Predictions of a model fitted to DFT for known or invented materials (not calculations)

ML-DFT (r2SCAN) run on crystalline Rh3NbN4 on amorphous Al2O3 with 4.5 O/nm² between them (remark: a learned potential made the glass; this method failed a lab check) finished: WF_eff = 5.4 eV
ML-DFT (r2SCAN) run on crystalline Ir3WN4/amorphous Al2O3 interface, interfacial oxygen 4.5 nm⁻² (remark: a learned potential made the glass; this method failed a lab check) finished: WF_eff = 5.4 eV
ML-DFT (r2SCAN) run on largely disordered Sc3V/amorphous HfO2 interface, interfacial oxygen 7 nm⁻² (remark: a learned potential made the glass; this method failed a lab check) finished: WF_eff = 3.4 eV
ML-DFT (r2SCAN) run on Al3V/amorphous ZrO2 interface (remark: a learned potential made the glass; this method failed a lab check) finished: WF_eff = 3.7 eV
ML-DFT (r2SCAN) run on AgIn on amorphous HfO2 (remark: a learned potential made the glass; this method failed a lab check) finished: WF_eff = 4.0 eV
ML-DFT (r2SCAN) run on crystalline TaW/amorphous ZrO2 interface, interfacial oxygen 2 nm⁻² (remark: a learned potential made the glass; this method failed a lab check) finished: WF_eff = 3.9 eV
ML-DFT (r2SCAN) run on IrTc on amorphous Al2O3 (remark: a learned potential made the glass; this method failed a lab check) finished: WF_eff = 4.6 eV
ML-DFT (r2SCAN) run on Re3Pb/amorphous HfSiO4 interface (remark: a learned potential made the glass; this method failed a lab check) finished: WF_eff = 4.6 eV
ML-DFT (r2SCAN) run on BaSi/amorphous Al2O3 interface (remark: a learned potential made the glass; this method failed a lab check) finished: WF_eff = 3.3 eV
ML-DFT (r2SCAN) run on MoTi/amorphous Al2O3 interface (remark: a learned potential made the glass; this method failed a lab check) finished: WF_eff = 3.8 eV
ML-DFT (r2SCAN) run on BaTi/amorphous HfO2 interface, interfacial oxygen 2 nm⁻² (remark: a learned potential made the glass; this method failed a lab check) finished: WF_eff = 3.3 eV
ML-DFT (r2SCAN) run on Sc3Hf/amorphous HfO2 interface (remark: a learned potential made the glass; this method failed a lab check) finished: WF_eff = 3.4 eV